At the ML-DFT-r2SCAN level, a-Si36.2Y1.5O37.4N24.9 (remark: a learned potential made the glass) shows an estimated Eg including tail states of 3.48 eV.
According to ML-r2SCAN+rVV10, Ba3Nd6Se4S8 [Pnma, #62] has a compression modulus of 61 GPa.
According to ML-DFT-r2SCAN, Ag2SiTe3 (010) [Cc, #9] has a valence band maximum below the vacuum level of 5.24 eV.
At the ML-DFT-r2SCAN level, zircon-type TaBO4 (101) shows a valence band maximum below the vacuum level of 7.40 eV.